Machine-learning estimates, not calculations

[ML-r2SCAN+rVV10] P6/mmm TaB2(10-11) on a Fd-3m LuIr2(110) substrate: ideal work of separation = 3.99 J m⁻²
[ML-r2SCAN+rVV10] P-3m1 PtSe2(0001) on Pm-3m ZrRu(110): ideal work of separation = 2.25 J m⁻²
[ML-r2SCAN+rVV10] I4/mmm Ba3In2O6(001) on a F-43m AlSb(110) substrate: ideal work of separation = 1.01 J m⁻²
[ML-r2SCAN+rVV10] Cmce Ga(100) on a Cmcm LaRh(001) substrate: ideal work of separation = 2.39 J m⁻²
[ML-r2SCAN+rVV10] P6_3/mmc Tm(10-11) on a P6_3/mmc K3Bi(10-10) substrate (remark: this method failed a lab check: work of separation): ideal work of separation = 0.79 J m⁻²
[ML-r2SCAN+rVV10] Pnma TiB(101) on a P4/mmm TaRu(101) substrate: ideal work of separation = 4.81 J m⁻²
[ML-r2SCAN+rVV10] P21 HfZrO4(001) [ferroelectric hafnia (100)] on R-3m BaGeF6(10-10): ideal work of separation = 0.59 J m⁻²
[ML-r2SCAN+rVV10] Pm-3m SrHg(100) on a C2/m CuAl(10-1) substrate: ideal work of separation = 2.06 J m⁻²
[ML-r2SCAN+rVV10] P2_1/m MoTe2(001) on an I-42d CaGeN2(110) substrate (remark: this method failed a lab check: work of separation): ideal work of separation = 0.42 J m⁻²
[ML-r2SCAN+rVV10] La(111)/Ta-terminated TaB2(0001) (remark: this method has passed no lab check, and failed one on pairs that react): ideal work of separation = 3.13 J m⁻²
[ML-r2SCAN+rVV10] P6422 TaSi2(10-10) on P4/nmm HfSiS(001): ideal work of separation = 1.47 J m⁻²
[ML-r2SCAN+rVV10] P4/nmm NdOBr(001) on R-3m AgScO2(01-12): ideal work of separation = 0.36 J m⁻²